# Learned estimates of DFT results for possibly hypothetical materials (not calculations)

Compound & Space group & Method & Result \\
\hline
BaAlTaO5 & Pnma & ML-r2SCAN shifted to the HSE06 gap & V_d 38.8 \\
Ba3LaY3ZrCo4 & P-31m & ML-r2SCAN+rVV10 & volume per atom 31.5 A^3/atom \\